Estimates for ideal, clean interfaces

According to ML-r2SCAN+rVV10, P63/mmc MnBi(10-10) on P42/mnm GeO2(110) (remark: this method failed a lab check: work of separation) has a work of separation of 0.88 J/m². At the ML-r2SCAN+rVV10 level, an α-Pt2Si(101)/cubic TbHg(110) stack shows a work of separation of 2.88 J/m².